Pm(0001)/ThN(100) interface by ML-r2SCAN+rVV10 (remark: this method failed a lab check) -> ideal work of separation 1.99 J m-2
Ni₃Sn₄(20-1)/Cd(0001) interface by ML-r2SCAN+rVV10 (remark: this method failed a lab check) -> ideal work of separation 1.47 J m-2
TbTe(100)/RbO(011) interface by ML-r2SCAN+rVV10 (remark: this method failed a lab check) -> ideal work of separation 0.20 J m-2
body-centered cubic W(110)/cubic LaAlO₃(100) interface by ML-r2SCAN+rVV10 (remark: this method failed a lab check) -> ideal work of separation 1.96 J m-2
P-43m Cu3TaTe4(100) on P42/mnm Bi2MgO6(110) by ML-r2SCAN+rVV10 (remark: this method failed a lab check) -> ideal work of separation 1.32 J m-2
CuAu₃(111)/Cu₃Al(001) interface by ML-r2SCAN+rVV10 (remark: this method failed a lab check) -> ideal work of separation 2.88 J m-2
VRh₃(110)/MgAl₂O₄(110) interface by ML-r2SCAN+rVV10 (remark: this method failed a lab check) -> ideal work of separation 2.06 J m-2
YPd₃(100)/PbZrO₃(001) interface by ML-r2SCAN+rVV10 (remark: this method failed a lab check) -> ideal work of separation 2.20 J m-2
Cu₃Sn(001)/Hf₂S(0001) interface by ML-r2SCAN+rVV10 (remark: this method failed a lab check) -> ideal work of separation 3.40 J m-2
Ba₂ZrO₄(001)/BaZnOS(010) interface by ML-r2SCAN+rVV10 (remark: this method failed a lab check) -> ideal work of separation 0.39 J m-2
KBr(100)/Te(10-10) interface by ML-r2SCAN+rVV10 (remark: this method failed a lab check) -> ideal work of separation 0.21 J m-2
SrHCl(001)/CoGe(110) interface by ML-r2SCAN+rVV10 (remark: this method failed a lab check) -> ideal work of separation 0.43 J m-2
ScS(100)/Ge₂Sb₂Te₅(0001) interface by ML-r2SCAN+rVV10 (remark: this method failed a lab check) -> ideal work of separation 0.61 J m-2
Bi₂TeO₆(010)/hexagonal MoTe₂(0001) interface by ML-r2SCAN+rVV10 (remark: this method failed a lab check) -> ideal work of separation 0.42 J m-2
HfIr₃(100)/Ba₃P₂O₈(0001) interface, coincidence cell 2 by ML-r2SCAN+rVV10 (remark: this method failed a lab check) -> ideal work of separation 0.77 J m-2
IrO₂(100)/Na₃OCl(100) interface by ML-r2SCAN+rVV10 (remark: this method failed a lab check) -> ideal work of separation 1.93 J m-2
Zr₂Ni(101)/GeSe(100) interface by ML-r2SCAN+rVV10 (remark: this method failed a lab check) -> ideal work of separation 2.57 J m-2
Cu₁₅Si₄(110)/CuScO₂(10-10) interface by ML-r2SCAN+rVV10 (remark: this method failed a lab check) -> ideal work of separation 1.28 J m-2
InPS₄(100)/PdS(001) interface by ML-r2SCAN+rVV10 (remark: this method failed a lab check) -> ideal work of separation 0.62 J m-2
TaP(001)/NiSb(10-10) interface by ML-r2SCAN+rVV10 (remark: this method failed a lab check) -> ideal work of separation 3.04 J m-2
Cmcm BaZnOS(110) on P63/mmc LaSeF(10-10) by ML-r2SCAN+rVV10 (remark: this method failed a lab check) -> ideal work of separation 1.04 J m-2
YCuS₂(100)/AlSb(110) interface by ML-r2SCAN+rVV10 (remark: this method failed a lab check) -> ideal work of separation 0.56 J m-2
Im-3m Mo(111) on P-3m1 CaMg2As2(0001), fit 2 by ML-r2SCAN+rVV10 (remark: this method failed a lab check) -> ideal work of separation 2.20 J m-2
P6/mmm YCu5(10-10) on Pnma BaCO3(001) by ML-r2SCAN+rVV10 (remark: this method failed a lab check) -> ideal work of separation 0.94 J m-2